Estimates, from a fitted model

Columns: ML-estimated Debye temperature θ_D [kelvin]; ML-estimated enthalpy of formation from the elements [eV/at.]
CeGe2Pt2 [I4/mmm] 220 -0.9
ZnP4Rh6 320 -0.70
Ba3Ru2O7 350 -2.3
SrN0.74Ga0.26Ge [P-6m2] 310 -0.67
IGe2 190 -0.14
CeS3 280 -1.6
La2Pt7 240 -0.8
HPd3 280 -0.09
K0.0425Li0.8075Ni4As12 330 -0.22
Yb6MgMn5 190 -0.09
Ir0.864Rh0.036Sb0.84Se 310 -0.56
ZnSe3N 190 -0.03
Cs2Mn4GaTeSe4 170 -1.0
CrCuAs2 290 -0.20
KBi 130 -0.44
Ag12Sb4S13 130 -0.21
Ca0.8Nd3PSr0.2 200 -0.71
LaCd2Si4Ir4 300 -0.69
Nb0.6Mo0.4B2 820 -0.61
AlPrRh [P-62m] 230 -0.8
LaPd0.5Pt0.5Ga4Si2 310 -0.57
NdSbAs 240 -1.0
Tb6FeSe2 [P-62m] 210 -0.9
Co4Gd3Al13 440 -0.51